ML estimates for real and hypothetical materials (not first-principles results).

ML-r²SCAN run on SnGe₂O₆ (space group I4̄, No. 82) finished: static dielectric constant ε_0 = 5.1
ML-r²SCAN+rVV10 run on Fd3̄m LuRh₂ (100)/Fm3̄m CrN (100) (remark: this method failed a lab check) finished: work of separation W_sep = 2.7 J m⁻²
ML-HSE06 + spin-orbit coupling run on InAs/InₓAl₁₋ₓSb (x = 0.25) heterostructure grown on CdTe(001) (remark: this method failed a lab check) finished: VBM of InAs relative to In₀.₂₅Al₀.₇₅Sb = -0.1 eV
ML-r²SCAN with HSE06 band edges run on LaInO₃ (lanthanum indate) (space group Pnma, No. 62), N_O, Δμ at the growth limit of lowest defect ΔH_f (remark: further charges may be stable) finished: E_form (E_F at midgap) = 2.7 eV
ML-HSE06 run on Sr₂PdSe (space group I4₁/amd, No. 141), (213) surface, from the bulk band edges finished: ionization potential (IP) = 3.4 eV
ML-r²SCAN with HSE06 band edges run on Si (001) with a Sc₃CoC₄ overlayer (remark: this method failed a lab check) finished: barrier height Φ_Bn = 0.2 eV
ML-PBEsol run on Li₂HfGe₂ (space group I4/mmm, No. 139) finished: bulk elastic modulus = 72 GPa
ML-PBEsol run on Ag₂Al₄O₇ (space group P3̄, No. 147) (remark: without LO-TO splitting) finished: highest-frequency Γ mode without LO–TO splitting = 829 cm⁻¹
ML-r²SCAN run on a-SiO₂-TiO₂ (molar ratio 68:32) (remark: a learned potential made the glass) finished: estimated E_g (with band tails) = 3.5 eV
ML-r²SCAN run on Mo₂Fe₃Ru₃ (space group R3m, No. 160) finished: E_f = 0.1 eV atom⁻¹
ML-r²SCAN+rVV10 with HSE06 band edges run on P-3m1 Ta2C(0001) on Pnma MoO3(100) (remark: this method failed a lab check) finished: barrier height Φ_Bn = 0.2 eV
ML-r²SCAN+U run on BiS₃O₉ (space group Cc, No. 9) finished: estimated band gap = 2.6 eV